Estimated by a model fitted to DFT

P6/mmm TaB2(10-12) on Cmc21 K2Se3(110) by surrogate r2SCAN+rVV10 (remark: this method failed a lab check: work of separation) => work of separation per unit area 2.2 J/m^2
SnO2(100)/Ba2PCl(10-14) stack by surrogate r2SCAN+rVV10 => work of separation per unit area 1.24 J/m^2
Tb(10-10)/SrAl4O7(100) stack by surrogate r2SCAN+rVV10 (remark: this method failed a lab check: work of separation) => work of separation per unit area 1.63 J/m^2
LaOS(110)/BaZnF4(110) stack by surrogate r2SCAN+rVV10 => work of separation per unit area 1.59 J/m^2
Ag(110)/rhombohedral Al2O3(0001) stack by surrogate r2SCAN+rVV10 (remark: this method failed a lab check: work of separation) => work of separation per unit area 1.16 J/m^2
ReO3(110)–TiAl(101) interface by surrogate r2SCAN+rVV10 (remark: this method has passed no lab check, and failed one on pairs that react) => interface separation energy 2.76 J/m^2
P-3m1 Sm2O2Se(01-11) on Fddd Sc2S3(001) by surrogate r2SCAN+rVV10 => work of separation per unit area 0.71 J/m^2
CuInS2(110)/HoNiSb(110) stack by surrogate r2SCAN+rVV10 => work of separation per unit area 1.49 J/m^2
Ni3C(01-12)/Be(0001) stack by surrogate r2SCAN+rVV10 => work of separation per unit area 4.07 J/m^2
TaVO5(100)/MgAl2Se4(0001) stack by surrogate r2SCAN+rVV10 => work of separation per unit area 0.14 J/m^2
R-3m KDyS2(0001) on P4/nmm AgLaOS(001) by surrogate r2SCAN+rVV10 => work of separation per unit area 0.99 J/m^2
HfC(001)–Co(0001) interface by surrogate r2SCAN+rVV10 (remark: this method has passed no lab check, and failed one on pairs that react) => interface separation energy 3.06 J/m^2
I4/mmm Bi2O2Se(112) on P63/mmc InSe(0001) by surrogate r2SCAN+rVV10 => work of separation per unit area 0.32 J/m^2
BaO(001)–Pb(111) interface by surrogate r2SCAN+rVV10 (remark: this method failed a lab check: a work of adhesion's change between two substrates) => interface separation energy 0.55 J/m^2
BaWO4(001)/Si(110) stack by surrogate r2SCAN+rVV10 => work of separation per unit area 0.98 J/m^2
R-3m RbTbSe2(11-20) on R-3m KDyS2(0001) by surrogate r2SCAN+rVV10 => work of separation per unit area 0.41 J/m^2